Estimates for ideal, clean interfaces

With ML-r2SCAN+rVV10, we obtain for a Zn(0001)/YAlO3(001) stack (remark: this method failed a lab check: a work of adhesion's change between two substrates) a W_sep of 0.72 J/m2.